Surrogate-model predictions

estimated r2SCAN+rVV10 predicts that R-3m MoB2(10-14) on P63/mmc NbSe2(0001) has a work of interfacial separation of 1.23 J m⁻².

estimated r2SCAN+rVV10 gives Fd-3m NdMg2(110) on Pm-3m RbCaF3(110) (remark: this method failed a lab check: work of separation) a work of interfacial separation of 1.06 J m⁻².

estimated r2SCAN+rVV10 gives Pnma Ca2Ge(001) deposited on P-42_1m BaSe3(001) a work of interfacial separation of 1.89 J m⁻².

estimated r2SCAN+rVV10 predicts that I4_1/amd YSi2(101) deposited on Fd-3m HfMo2(100) has a work of interfacial separation of 3.97 J m⁻².

estimated r2SCAN+rVV10 predicts that P6_3mc PbI2(0001) deposited on P-31m SrSb2O6(11-20) has a work of interfacial separation of 0.34 J m⁻².

estimated r2SCAN+rVV10 predicts that P63/mmc TiSe(10-10) on Fm-3m Na2Se(110) (remark: this method failed a lab check: work of separation) has a work of interfacial separation of 0.73 J m⁻².

estimated r2SCAN+rVV10 gives Im-3m Mo(110) deposited on Ibam Ba2ZnAs2(010) (remark: this method failed a lab check: work of separation) a work of interfacial separation of 1.49 J m⁻².

estimated r2SCAN+rVV10 gives Pnnm RuAs2(010) deposited on Pnma LaAsTe(001) a work of interfacial separation of 0.97 J m⁻².